Task: estimate the ML-r²SCAN result for tetragonal SrMg3Zn12Se16 (I-4m2).
Answer: formation energy -1.03 eV per atom